# Predictions of a model fitted to DFT for known or invented materials (not simulated directly)

At the ML-r2SCAN+rVV10 level, amorphous B35Al34Co31 oxide (remark: a learned potential made the glass) shows a formation energy of -2.5 eV/atom.
According to ML-r2SCAN+rVV10, amorphous (TiO₂)₀.₉₀₇(Y₂O₃)₀.₀₉₃ (remark: a learned potential made the glass) has a formation energy of -3.4 eV/atom.
According to ML-r²SCAN, amorphous Fe₅₆Zr₂₄Co₂₀ (remark: a learned potential made the glass) has a formation energy of 0.0 eV/atom.
According to ML-r2SCAN+rVV10, amorphous Si₀.₇₆Ba₀.₂₄O₀.₆₂₁N₀.₇₅₉ (remark: a learned potential made the glass) has a formation energy of -2.0 eV/atom.
According to ML-r2SCAN+rVV10, amorphous Ge52Zr29Ti19 oxide (remark: a learned potential made the glass) has a formation energy of -2.6 eV/atom.
At the ML-r2SCAN+rVV10 level, amorphous (SiO₂)₀.₈₃(Ga₂O₃)₀.₁₇ (remark: a learned potential made the glass) shows a formation energy of -2.7 eV/atom.
According to ML-r2SCAN+rVV10, amorphous Al54Si39P7 oxide (remark: a learned potential made the glass) has a formation energy of -3.0 eV/atom.
According to ML-r2SCAN+rVV10, amorphous Al₀.₃₆Zr₀.₃₂Si₀.₃₂O₀.₇₈₁N₀.₆₉₃ (remark: a learned potential made the glass) has a formation energy of -2.3 eV/atom.
At the ML-r2SCAN+rVV10 level, amorphous Nb11Se89 (remark: a learned potential made the glass) shows a formation energy of -0.1 eV/atom.
At the ML-r2SCAN+rVV10 level, amorphous (ZnO)₀.₅₉₉(SiO₂)₀.₃₃₂(B₂O₃)₀.₀₇ (remark: a learned potential made the glass) shows a formation energy of -2.2 eV/atom.
At the ML-r2SCAN+rVV10 level, amorphous Lu₀.₄₆Hf₀.₃₂Ti₀.₂₂O₁.₄₄₆N₀.₂₁₆ (remark: a learned potential made the glass) shows a formation energy of -3.4 eV/atom.
At the ML-r2SCAN+rVV10 level, amorphous Ga₁₈Si₂₈Se₅₄ (remark: a learned potential made the glass) shows a formation energy of -0.4 eV/atom.
At the ML-r2SCAN+rVV10 level, amorphous Zr76Ba24 oxynitride with 33% N (remark: a learned potential made the glass) shows a formation energy of -2.9 eV/atom.
According to ML-r2SCAN+rVV10, amorphous (SiO₂)₀.₇₆(WO₃)₀.₁₄(SrO)₀.₁ (remark: a learned potential made the glass) has a formation energy of -2.9 eV/atom.
According to ML-r2SCAN+rVV10, amorphous Sn₁₇Ge₁₀Si₁₀Se₆₃ (remark: a learned potential made the glass) has a formation energy of -0.3 eV/atom.
At the ML-r²SCAN level, amorphous Co77Nb20Si3 (remark: a learned potential made the glass) shows a formation energy of 0.1 eV/atom.
At the ML-r2SCAN+rVV10 level, amorphous (TiO₂)₀.₅₈₁(Bi₂O₃)₀.₁₆₃(ZrO₂)₀.₁₄(SiO₂)₀.₁₁₆ (remark: a learned potential made the glass) shows a formation energy of -2.8 eV/atom.
At the ML-r2SCAN+rVV10 level, amorphous (TiO₂)₀.₇₈₇(Ga₂O₃)₀.₀₉₃(ZrO₂)₀.₁₂ (remark: a learned potential made the glass) shows a formation energy of -3.2 eV/atom.
At the ML-r2SCAN+rVV10 level, amorphous Al49H40Au11 oxynitride with 45% N (remark: a learned potential made the glass) shows a formation energy of -1.8 eV/atom.
According to ML-r2SCAN+rVV10, amorphous Hf₀.₉₁Sc₀.₀₉O₁.₁₉N₀.₅₁ (remark: a learned potential made the glass) has a formation energy of -3.1 eV/atom.
At the ML-r2SCAN+rVV10 level, amorphous In₁₆As₄₀Se₄₄ (remark: a learned potential made the glass) shows a formation energy of -0.2 eV/atom.
At the ML-r2SCAN+rVV10 level, amorphous Ta33Se40Te27 (remark: a learned potential made the glass) shows a formation energy of -0.6 eV/atom.
According to ML-r2SCAN+rVV10, amorphous (HfO₂)₀.₆₃(Al₂O₃)₀.₂₈₈(In₂O₃)₀.₀₈₂ (remark: a learned potential made the glass) has a formation energy of -3.3 eV/atom.
At the ML-r2SCAN+rVV10 level, amorphous Sn₂₉Sb₁₅Se₅₆ (remark: a learned potential made the glass) shows a formation energy of -0.3 eV/atom.
According to ML-r2SCAN+rVV10, amorphous Hf₀.₅₁Si₀.₂₅B₀.₁₅Ta₀.₀₉O₁.₇₉₈N₀.₁₁₅ (remark: a learned potential made the glass) has a formation energy of -3.2 eV/atom.
According to ML-r2SCAN+rVV10, amorphous Al₀.₇₂Zr₀.₂₃La₀.₀₅O₁.₃₁₉N₀.₁₉₇ (remark: a learned potential made the glass) has a formation energy of -3.1 eV/atom.
At the ML-r2SCAN+rVV10 level, amorphous Si₀.₅₆Mg₀.₃₂Ba₀.₁₂O₀.₇₉₆N₀.₅₀₉ (remark: a learned potential made the glass) shows a formation energy of -2.3 eV/atom.
At the ML-r2SCAN+rVV10 level, amorphous (In₂O₃)₀.₃₀₇(SnO₂)₀.₅₇₅(GeO₂)₀.₁₁₈ (remark: a learned potential made the glass) shows a formation energy of -1.8 eV/atom.
At the ML-r²SCAN level, amorphous Co₈₁B₇P₆C₆ (remark: a learned potential made the glass) shows a formation energy of 0.1 eV/atom.
At the ML-r2SCAN+rVV10 level, amorphous Sn₃₈In₂₁Sb₄₁ (remark: a learned potential made the glass) shows a formation energy of 0.1 eV/atom.
At the ML-r2SCAN+rVV10 level, amorphous (ZrO₂)₀.₇₃₄(Nb₂O₅)₀.₂₆₆ (remark: a learned potential made the glass) shows a formation energy of -3.3 eV/atom.
According to ML-r2SCAN+rVV10, amorphous (TiO₂)₀.₄₁(GeO₂)₀.₃₄₉(TeO₂)₀.₂₁₅(Nb₂O₅)₀.₀₂₆ (remark: a learned potential made the glass) has a formation energy of -2.3 eV/atom.